Machine-learning estimates, not calculations

Calculations on a B_Al substitution next to a vacancy on the La site in rhombohedral LaAlO3 in R-3c with estimated HSE06 yield an equilibrium binding energy at mid-gap of 0.19 eV.

With ML-HSE06, we obtain for a complex of a single Na interstitial and the Ti-on-Hf substitution at nearest-neighbour separation in baddeleyite-type HfO2 a binding energy of the complex formed via Ti_Hf(-1) + Na_i(+1) → Ti_Hf–Na_i(0) of 0.75 eV.

Calculations on a nearest-neighbor pair of interstitial Cr and a S_As substitution in zinc-blende GaAs in F-43m with surrogate HSE06 yield a reaction energy gain for S_As(+1) + Cr_i(0) + e⁻ → S_As–Cr_i(0) of 0.35 eV.

Calculations on Ga on Si's site next to interstitial vanadium (V, which isn't a vacancy) in diamond cubic Si in Fd-3m with ML-DFT-HSE06 (remark: shallow levels aren't counted) yield a donor level (1+/0) above Ev of 0.88 eV.

With ML-predicted HSE06, we obtain for the Cr_i-O_i pair in 4H-SiC in P63mc (remark: shallow levels aren't counted) a transition level above valence band (+1/0) of 2 eV.

Calculations on Mg on W's site next to Sn on W's site in bulk 2H-WSe2 with ML-predicted HSE06 (remark: shallow levels aren't counted) yield a ε(-2/-3) measured down from the conduction band edge of 0.02 eV.

With surrogate HSE06, we obtain for Co interstitial, q = +2 in YF3 (orthorhombic) a migration enthalpy of 1.75 eV.

Calculations on the N_i defect and an empty C lattice site on neighbouring sites in diamond (C) with ML-HSE06 yield a complex binding energy, v_C(-1) + N_i(0) → v_C–N_i(-1) of 6.15 eV.

With surrogate HSE06, we obtain for a complex of Na at a Ga site and the O vacancy in β-Ga2O3 in C2/m (remark: shallow levels aren't counted) a transition level above valence band (+2/+1) of 0.5 eV.

With ML-estimated HSE06, we obtain for a Be atom occupying a Si site paired with a Sn_Si substitution in alpha-quartz SiO2 a fixed-charge binding energy (q = -1) of 0.4 eV.

With ML-predicted HSE06, we obtain for the F_O-P_Zr pair in m-ZrO2 (remark: shallow levels aren't counted) a 0/-2 charge-state transition energy above the VBM of 4.67 eV.

Calculations on the first-neighbour pair formed by an extra Cr atom between lattice sites and Mg at a site normally held by Ga in wurtzite GaN in P63mc with ML-estimated HSE06 (remark: shallow levels aren't counted) yield a ε(+1/0) referenced to the valence band edge of 2.25 eV.

With ML-predicted HSE06, we obtain for a nearest-neighbor pair of a copper interstitial and a Mg_B substitution in cubic BAs in F-43m a binding energy for E_F pinned at the conduction band's bottom of 0.66 eV.

With ML-HSE06, we obtain for a nearest-neighbor pair of cadmium substituting for zirconium and an aluminum atom occupying a hafnium site in Hf0.5Zr0.5O2 in hafnia's polar orthorhombic form, with Hf and Zr in alternate (001) planes (remark: shallow levels aren't counted) a ε(+1/0) − E_V of 0.57 eV.

With ML-predicted HSE06, we obtain for the Cl_i-Cu_i complex in θ-Al2O3 a binding energy (positive if they attract) (Cl_i(+1) + Cu_i(+1) → Cl_i–Cu_i(+2)) of 0.41 eV.

With ML-predicted HSE06, we obtain for the nearest-neighbour configuration of Zn substituting for B and Ga on the B sublattice in c-BN a complex binding energy with E_F at the conduction band's bottom of -0.3 eV.

Calculations on the As_O-Sr_Zn pair in crystalline InGaZnO4, with Ga and Zn ordered in rows with ML-estimated HSE06 yield a neutral complex dissociation energy of 0.12 eV.

With estimated HSE06, we obtain for P at a Te site paired with a Fe_i interstitial in zinc-blende CdTe in F-43m (remark: shallow levels aren't counted) a transition level above valence band (+1/0) of 0.81 eV.

With ML-estimated HSE06, we obtain for Si at a Ce site next to a Co_i interstitial in ceria (CeO2) in Fm-3m a binding energy of the complex formed via Si_Ce(0) + Co_i(+3) → Si_Ce–Co_i(+3) of 1.26 eV.

With estimated HSE06, we obtain for Sn on Ge's site next to Zn on Ge's site in germanium a binding energy evaluated at mid-gap of -0.08 eV.

With ML-r2SCAN, we obtain for the Ge interstitial with charge 0 in ZrSiO4 in I41/amd (zircon-type) a migration barrier of 0.45 eV.

Calculations on niobium at an aluminum site beside calcium at an aluminum site in w-AlN with ML-predicted HSE06 yield an equilibrium binding energy at the valence band's top of -0.05 eV.

Calculations on a Sr atom occupying a La site next to a F_i interstitial in hexagonal La2O3 with estimated HSE06 (remark: shallow levels aren't counted) yield a -1/-2 thermodynamic level (from VBM) of 1.15 eV.

With surrogate HSE06, we obtain for rhenium hopping via vacancies in InP in F-43m (zinc-blende, on In's site, paired with a vacancy of In, charge +1) a migration barrier of 2.36 eV.

With ML-estimated HSE06, we obtain for a nearest-neighbor pair of Ti on the Zn site and substitutional Ta on the Zn sublattice in wurtzite ZnO (remark: shallow levels aren't counted) a E(+4/+3) − E_VBM of 1.36 eV.

Calculations on a complex of B substituting for Ge and a Fe_i interstitial in zinc-blende SiGe in F-43m (an ordered alloy) with ML-HSE06 yield a E_B (neutral) of 1.03 eV.